Task: estimate the ML-r2SCAN meta-GGA result for Zr₃TiSb₂ (Immm).
Answer: plasma energy ħω_p 2.49 eV

Task: estimate the ML-r2SCAN+rVV10 result for ZnBeTe₂ (Pna2₁).
Answer: ΔEf -0.48 eV/atom